Task: estimate the ML-r2SCAN+rVV10 with HSE06 band edges result for P4/mmm BaNb4O6(001) on R3m InSe(0001) (remark: this method failed a lab check).
Answer: electron injection barrier -0.31 eV

Q: What does ML-r²SCAN give for Pd₂Zr₃N in Cmmm?
A: The estimated bandgap is 0.00 eV.